Surrogate-model predictions

Crystal	Method	Remark	Result
La(0001) [P6_3/mmc] on Ni2In3(10-10) [P-3m1]	ML-predicted r2SCAN+rVV10	-	work of separation (WoS) 2.64 J/m2
P63/mmc Zr2InN(0001) on Pm-3m CuAu3(110)	ML-predicted r2SCAN+rVV10	-	work of separation (WoS) 3.76 J/m2
AlF3(11-20) [R-3c] on Sr2Nb2O7(010) [Cmc2_1]	ML-predicted r2SCAN+rVV10	-	work of separation (WoS) 0.77 J/m2
NdCd(110) [Pm-3m] on Ir3Si(101) [I4/mcm]	ML-predicted r2SCAN+rVV10	-	work of separation (WoS) 3.75 J/m2
Cmcm CaAg(010) on I4/mmm NbGa3(112)	ML-predicted r2SCAN+rVV10	-	work of separation (WoS) 1.71 J/m2
Pm-3n V3Sn(110) on Fm-3m Cs2PtCl6(100)	ML-predicted r2SCAN+rVV10	this method failed a lab check: work of separation	work of separation (WoS) 1.49 J/m2
TbTe(100) [Fm-3m] on Cu2CdSiTe4(001) [I-42m]	ML-predicted r2SCAN+rVV10	this method failed a lab check: work of separation	work of separation (WoS) 0.87 J/m2
CoSi2(111) [Fm-3m] on YCu5(10-10) [P6/mmm]	ML-predicted r2SCAN+rVV10	-	work of separation (WoS) 2.95 J/m2
Nb3B2(100) [P4/mbm] on V3Sb(110) [Pm-3n]	ML-predicted r2SCAN+rVV10	-	work of separation (WoS) 5.69 J/m2
P63/mmc K3P(10-10) on P63/mmc InGaO3(0001)	ML-predicted r2SCAN+rVV10	-	work of separation (WoS) 1.55 J/m2
FeNi(100) [P4/mmm] on KN3(112) [I4/mcm]	ML-predicted r2SCAN+rVV10	this method failed a lab check: work of separation	work of separation (WoS) 0.58 J/m2
TaB2(10-12) [P6/mmm] on BaPd(010) [Cmcm]	ML-predicted r2SCAN+rVV10	-	work of separation (WoS) 2.26 J/m2
W2C(101) [Pbcn] on Rh(110) [Fm-3m]	ML-predicted r2SCAN+rVV10	-	work of separation (WoS) 5.38 J/m2
SrSnO3(101) [Pnma] on NdB3O6(10-1) [C2/c]	ML-predicted r2SCAN+rVV10	-	work of separation (WoS) 1.42 J/m2
Ti2N(110) [P4_2/mnm] on Nb(110) [Im-3m]	ML-predicted r2SCAN+rVV10	-	work of separation (WoS) 3.8 J/m2
SrMg(110) [Pm-3m] on Pd(110) [Fm-3m]	ML-predicted r2SCAN+rVV10	-	work of separation (WoS) 3.35 J/m2
C(0001) [P6_3/mmc] on AlO2H(100) [Pnma]	ML-predicted r2SCAN+rVV10	this method failed a lab check: work of separation	work of separation (WoS) 0.25 J/m2
ZrN(100) [Fm-3m] on CdS(10-10) [P6_3mc]	ML-predicted r2SCAN+rVV10	this method failed a lab check: work of separation	work of separation (WoS) 1.13 J/m2
Pd7Se4(010) [P2_12_12] on VN(100) [Fm-3m]	ML-predicted r2SCAN+rVV10	-	work of separation (WoS) 1.56 J/m2
V2AlC(10-10) [P6_3/mmc] on Ag2F(01-11) [P-3m1]	ML-predicted r2SCAN+rVV10	-	work of separation (WoS) 2.01 J/m2
Ce(111)/rutile-structured MgF2(101)	ML-predicted r2SCAN+rVV10	this method failed a lab check: a work of adhesion's change between two substrates	interfacial cleavage energy 0.84 J/m2
NbAu2(10-10) [P6/mmm] on La2SiO5(010) [P2_1/c]	ML-predicted r2SCAN+rVV10	this method failed a lab check: work of separation	work of separation (WoS) 1.75 J/m2
ErMg(100) [Pm-3m] on Li2AgSb(110) [F-43m]	ML-predicted r2SCAN+rVV10	this method failed a lab check: work of separation	work of separation (WoS) 1.81 J/m2
YSi(111) [Cmcm] on Nb3Si2(110) [P4/mbm]	ML-predicted r2SCAN+rVV10	-	work of separation (WoS) 3.16 J/m2